{"formula": "WNiP8", "sg": "P-31c", "xc": "ML-r²SCAN", "visible light transmittance of a 10 nm film [%]": 19.7}
{"formula": "Au5In", "sg": "P1", "xc": "ML-r²SCAN", "visible light transmittance of a 10 nm film [%]": 37.2}
{"formula": "Al8 Ca6 Cu2 Mg2 Ni17", "sg": "P1, triclinic", "xc": "ML-r²SCAN", "visible light transmittance of a 10 nm film [%]": 33.5}
{"formula": "In3 Mg1 Pd12", "sg": "P4/mmm, tetragonal", "xc": "ML-r²SCAN", "visible light transmittance of a 10 nm film [%]": 20.2}
{"formula": "Ba2Mg8Ag5Ir2Pd", "sg": "Imm2", "xc": "ML-r²SCAN", "visible light transmittance of a 10 nm film [%]": 34.0}
{"formula": "Al4 Rh1 Ru3", "sg": "I4/mmm, tetragonal", "xc": "ML-r²SCAN", "visible light transmittance of a 10 nm film [%]": 48.7}
{"formula": "Cu3 Mo3 Na3 Sn11 W3", "sg": "R32, rhombohedral", "xc": "ML-r²SCAN", "visible light transmittance of a 10 nm film [%]": 20.5}
{"formula": "Sr2Al7Ga", "sg": "P-4m2", "xc": "ML-r²SCAN", "visible light transmittance of a 10 nm film [%]": 12.9}
{"formula": "Ag17 La2", "sg": "R-3m, rhombohedral", "xc": "ML-r²SCAN", "visible light transmittance of a 10 nm film [%]": 42.5}
{"formula": "Al2 Cu2 Zn1", "sg": "R3m, rhombohedral", "xc": "ML-r²SCAN", "visible light transmittance of a 10 nm film [%]": 11.6}
{"formula": "Fe1 Pt5 Ru2", "sg": "Amm2, orthorhombic", "xc": "ML-r²SCAN", "visible light transmittance of a 10 nm film [%]": 11.4}
{"formula": "Bi2 La1 O1 Zr1", "sg": "P222, orthorhombic", "xc": "ML-r²SCAN", "visible light transmittance of a 10 nm film [%]": 30.3}